BaGa on amorphous Al2O3 | ML-DFT-r2SCAN (remark: a learned potential made the glass; this method failed a lab check) | effective metal work function 3.25 eV
Sr₃Zr₃Ni₁₅P₁₁ (Pc, no. 7) | ML-DFT-r2SCAN | modulus of rigidity 72 GPa